Estimated by a model fitted to DFT

low quartz (SiO₂), copper–copper complex (Cuᵢ–Cuᵢ) | ML-predicted HSE06 | complex binding energy (positive means attraction) for neutral defects 3.8 eV
monoclinic HfO2 [P21/c], Mo on Hf's site next to interstitial Be | surrogate HSE06 | complex binding energy (positive means attraction) for (Mo_Hf–Beᵢ)′′′ formed from Mo_Hf′ + Beᵢ′′ 0.8 eV